Surrogate-model predictions

{"formula": "Si", "sg": "Fd-3m", "case": "vacancy-assisted Ag on Si sites (with V_Si) in charge state 0, diamond-cubic", "xc": "estimated r2SCAN", "migration energy [eV]": 1.39}